{"formula": "F15GaZr3", "sg": "Pm", "xc": "ML-HSE06 hybrid DFT", "predicted band gap [eV]": 7.85}
{"formula": "AlPd", "sg": "Pm-3m", "case": "(210) slab", "xc": "ML-r2SCAN meta-GGA", "work function [eV]": 4.53}
{"formula": "Ca5In3", "sg": "I4/mcm", "case": "(112) slab", "xc": "ML-r2SCAN meta-GGA", "surface energy [J/m²]": 0.64}
{"formula": "In3Hf/a-SiO2 stack", "xc": "ML-r2SCAN meta-GGA", "remark": "a learned potential made the glass", "unrelaxed work of separation [J/m²]": 0.14}
{"formula": "FeGa7Al24N32", "sg": "Cm", "case": "Li on Al's site", "xc": "ML-DD-RSH-CAM", "remark": "further charges may be stable", "transition level above valence band (0/-1) [eV]": 1.59}
{"formula": "cubic perovskite strontium metasilicate", "case": "Co dopant on a Sr site (Co_Sr), growth conditions giving the lowest defect formation energy", "xc": "ML-r²SCAN with HSE06 band edges", "remark": "further charges may be stable", "formation energy with Fermi level in mid gap [eV]": 1.94}
{"formula": "B4Pd11Sm3", "sg": "P-62c", "xc": "ML-r2SCAN meta-GGA", "plasma frequency [eV]": 2.71}
{"formula": "cubic GaSb(111)B/zircon-type ZrSiO4(110)", "xc": "ML-r²SCAN+rVV10", "remark": "this method failed a lab check", "work of separation [J/m²]": 0.47}
{"formula": "Co2GaMo", "sg": "I4/mmm", "xc": "ML-r2SCAN meta-GGA", "plasma frequency [eV]": 3.79}
{"formula": "ML BiOCl supported on Sn(100)", "xc": "ML-r²SCAN+rVV10 with HSE06 band edges", "remark": "this method failed a lab check", "electron barrier [eV]": -0.23}
{"formula": "I41/amd Sn(110) on F-43m BP(110)", "xc": "ML-r²SCAN+rVV10", "remark": "this method failed a lab check", "work of separation [J/m²]": 1.44}
{"formula": "Zr8Mg3IrSe4", "sg": "R-3m", "case": "neutral Ir vacancy, Ir-rich", "xc": "ML-r²SCAN+rVV10", "defect formation energy [eV]": 3.52}
{"formula": "IrMg/a-SiO2 stack", "xc": "ML-r2SCAN meta-GGA", "remark": "a learned potential made the glass", "unrelaxed work of separation [J/m²]": 1.46}
{"formula": "As4Ca2Cu3Mg", "sg": "P-4m2", "xc": "ML-r2SCAN meta-GGA", "energy of formation [eV per atom]": -0.65}
{"formula": "hafnium tetrachloride (HfCl4)", "sg": "P2/c", "xc": "ML-HSE06 hybrid DFT", "electronic permittivity": 3.06}
{"formula": "O9Pb2V3", "sg": "P1", "xc": "ML-r²SCAN+U and HSE06", "electronic permittivity": 4.74}
{"formula": "Cu3Rb4Se", "sg": "Cmcm", "case": "(001) slab", "xc": "ML-r2SCAN meta-GGA", "work function [eV]": 1.92}
{"formula": "ordered Ba0.125Sr0.875Te", "sg": "Ibam", "xc": "ML-r2SCAN meta-GGA", "bulk modulus [GPa]": 33.8}
{"formula": "AgAlF6K", "sg": "P3m1", "xc": "ML-r2SCAN meta-GGA", "energy of formation [eV per atom]": -2.81}
{"formula": "LiSn2O3(OH)3", "sg": "Pnma", "xc": "ML-r²SCANh", "remark": "without LO-TO splitting", "top optical phonon [cm⁻¹]": 3307}
{"formula": "vanadium (V)", "sg": "P63/mmc", "case": "dilute Ag solute", "xc": "ML-r2SCAN meta-GGA", "heat of solution from its element [eV]": 0.98}
{"formula": "Gd4Hf3O12", "sg": "P-1", "case": "(111) slab, from the bulk band edges", "xc": "ML-r2SCAN meta-GGA", "ionization potential [eV]": 6.46}
{"formula": "KCuPO4", "sg": "P21", "xc": "ML-r2SCAN meta-GGA", "electronic permittivity": 2.92}
{"formula": "Ge8OTe7", "sg": "P-1", "xc": "ML-r²SCAN+rVV10", "shear modulus [GPa]": 18.1}
{"formula": "CoHfIr35Pd23", "sg": "P-1", "xc": "ML-r2SCAN meta-GGA", "energy of formation [eV per atom]": 0.02}
{"formula": "CuNi/a-ZrO2 stack", "xc": "ML-r2SCAN meta-GGA", "remark": "a learned potential made the glass; this method failed a lab check", "effective work function [eV]": 4.24}
{"formula": "AsCaSY", "sg": "R3m", "xc": "ML-r²SCAN+rVV10", "energy of formation [eV per atom]": -2.08}
{"formula": "a-ZrYSiOxNy (Zr:Y:Si = 79:16:5, O:N = 70:30)", "xc": "ML-r2SCAN meta-GGA", "remark": "a learned potential made the glass", "static dielectric constant": 25.2}
{"formula": "Pb(111) on an anti-CdI2-structured Ta2C(01−12) substrate", "xc": "ML-r²SCAN+rVV10", "remark": "this method failed a lab check", "work of separation [J/m²]": 2.30}
{"formula": "Zr21O8", "sg": "I4/m", "xc": "ML-r2SCAN meta-GGA", "bulk modulus [GPa]": 148}
{"formula": "Sc6CrRh5", "sg": "Immm", "case": "(110) surface", "xc": "ML-r2SCAN meta-GGA", "surface energy [J/m²]": 1.83}
{"formula": "Ca2N2Sb3Y4", "sg": "I4/mmm", "case": "neutral Sb vacancy (V_Sb), under antimony-rich conditions", "xc": "ML-r2SCAN meta-GGA", "defect formation energy [eV]": 3.58}